Surrogate-model predictions

ML-predicted r²SCAN+rVV10 gives C15 YRh$_2$(111) on WC-type ZrTe(10-11) a work of separation of 2.81 J/m².

ML-predicted r²SCAN+rVV10 predicts that Pm-3m LaPb3(111) on R-3m Y2C(0001) has a work of separation of 2.1 J/m².

ML-predicted r²SCAN+rVV10 predicts that zinc-blende BeTe(110) on spinel ZnCr$_2$O$_4$(110) has a work of separation of 1.7 J/m².

ML-predicted r²SCAN+rVV10 gives hexagonal AlN(11-20) on rhombohedral PrAlO$_3$(10-14) a work of separation of 2.01 J/m².

ML-predicted r²SCAN+rVV10 gives Pm-3m RuAl(110) on I4/mmm La2O2Te(103) (remark: this method failed a lab check: work of separation) a work of separation of 1.48 J/m².

ML-predicted r²SCAN+rVV10 predicts that K(110) in contact with polar orthorhombic hafnia-structured ZrO$_2$(100) (remark: this method failed a lab check: a work of adhesion's change between two substrates) has a work of separation of 0.76 J/m².

ML-predicted r²SCAN+rVV10 predicts that Fm-3m VN(100) on Cmce BaB2Se6(001) (remark: this method failed a lab check: work of separation) has a work of separation of 0.55 J/m².

ML-predicted r²SCAN+rVV10 predicts that PbFCl-type BaHCl(101) on pyrite-type RuSe$_2$(100) has a work of separation of 1.01 J/m².